ML estimates for possibly hypothetical materials (not calculations).

When Ti3Fe2Zn [P4/mmm] is calculated with ML-DFT (r2SCAN), the ρ(300 K) is 20.5 uOhm cm. We ran ML-r²SCAN+rVV10 on 1L α-In2Se3 (octahedral indium down) on a vanadium (110) electrode and found that its work of adhesion W_adh for rigid separation is 6.06 J m⁻². We ran ML-r²SCAN+rVV10 on a ScPt (110)/Cu2ZnSiTe4 (001) junction (remark: this method failed a lab check) and found that its work of separation W_sep is 1.38 J m⁻². When a neutral vacant O site in NiVBaAsO7 [P-1] (O-rich) is calculated with ML-DFT (r2SCAN), the formation energy is 2.57 eV. We ran ML-DFT (r2SCAN) on Ho2Ni2Al [Immm] (remark: 4f levels left out) and found that its predicted energy gap is 0.00 eV. We ran ML-DFT (r2SCAN) on Ti7Ca2O16 [R-3] (temperature: 300) and found that its mean κ_lat at 300 K with no phonon–isotope scattering (r2SCAN phonon BTE) is 2.83 W m-1 K-1. We ran ML-r²SCAN+rVV10 with HSE06 band edges on the interface between scandium (0001) and orthorhombic perovskite-structured sodium tantalate (120) and found that its n-type Schottky barrier is -0.12 eV. We ran ML-DFT (r2SCAN) on RhMnO3 [Cmcm] and found that its G-modulus is 86 GPa. We ran ML-r²SCAN and PBEsol+U on RhSi3P2 [P1] and found that its static dielectric constant is 21.8. When Ga4Pd2Cu2Sc3 [Immm] is calculated with ML-DFT (r2SCAN), the incompressibility is 113 GPa. When amorphous Ti57Ge22Nb21 oxide is calculated with ML-r²SCAN+rVV10 (remark: a learned potential made the glass), the elastic modulus is 92 GPa. When the InGaAs (In content 62.5%)–InAlP (In content 87.5%) heterointerface on a (001) AlAs0.375Sb0.625 substrate is calculated with ML-HSE06 + spin-orbit coupling (remark: this method failed a lab check), the barrier height for electrons going from In0.625Ga0.375As to In0.875Al0.125P is 0.57 eV. When the palladium disulfide (001)/zinc aluminate (100) heterojunction, fit 2 is calculated with ML-r²SCAN+rVV10 with HSE06 band edges, the barrier height for holes going from PdS2 to ZnAl2O4 is 3.50 eV. When YLaSrSe4 [P2/m] is calculated with ML-r²SCAN+rVV10, the hole effective mass is 0.83 m₀. We ran ML-r²SCAN+rVV10 on Zn10Ge3Te16 [P-43n] and found that its incompressibility is 39.1 GPa. We ran ML-DFT (r2SCAN) on amorphous SiO2/HfO2 with a mixed-oxide dipole layer (75% Nd, 25% Ba) (remark: a learned potential made the glass; this method failed a lab check; the HfO2 is largely crystalline) and found that its ΔV_th is -0.848 V. We ran ML-r²SCAN+rVV10 on amorphous Ta59Si24Zr17 oxide (remark: a learned potential made the glass) and found that its mass per unit volume is 5.98 g/cc. When Mg5Mn5O14 [P1] is calculated with ML-r²SCAN+U, the incompressibility is 152 GPa. We ran ML-DFT (r2SCAN) on Ba4Sr3Y2Ag3 [Cm] and found that its ΔH_f is -0.08 eV atom⁻¹. When the (041) surface plane of Fe2HoSmB4Cl4 [Pbam] is calculated with ML-DFT (r2SCAN), the specific surface energy is 0.41 J m⁻². When antisite S on the In sublattice in InMgCsS3 [Cmcm] is calculated with ML-hybrid DFT (HSE06) (remark: further charges may be stable), the (0/−1) thermodynamic transition level above the valence band edge is 1.43 eV. We ran ML-DFT (PBEsol) on Zn2Ti4N [Fd-3m] and found that its incompressibility is 153 GPa. We ran ML-r²SCAN+rVV10 on Rb5LaO4 [Pmmn] and found that its predicted energy gap is 1.78 eV. We ran ML-DFT (r2SCAN) on a Mg3Sn gate electrode on a-HfO2 (remark: a learned potential made the glass) and found that its work of adhesion W_ad for rigid separation is 1.91 J m⁻². We ran ML-DFT (r2SCAN) on the (100) surface plane of Pd8Sn4Fe15Mn5 [P1] and found that its electron work function is 4.34 eV. When the niobium trialuminide/boron arsenide (001) contact is calculated with ML-DFT (r2SCAN), the specific interfacial energy is 1.40 J m⁻². When dysprosium oxide (110) covered by rhodium silicide (110) is calculated with ML-r²SCAN+rVV10 with HSE06 band edges (remark: this method failed a lab check; 4f levels left out), the n-type Schottky barrier is 1.77 eV. When Ti7Ba2O16 [R-3] is calculated with ML-r²SCAN0, the optical dielectric constant is 5.24. We ran ML-DFT (r2SCAN) on ordered Hf0.5Zr0.5RhSb [P-4m2] and found that its electron band mass is 0.93 m₀. When a vanadium aluminum carbide (0001)/potassium triselenide (100) junction is calculated with ML-r²SCAN+rVV10 (remark: this method failed a lab check), the work of separation W_sep is 3.18 J m⁻². When the (130) surface plane of Zn2Ta [Cmcm] is calculated with ML-DFT (PBEsol), the electron work function is 4.49 eV. When SrBaSiO4 [P2_1/m] is calculated with ML-r²SCAN+rVV10, the hole effective mass is 3.7 m₀.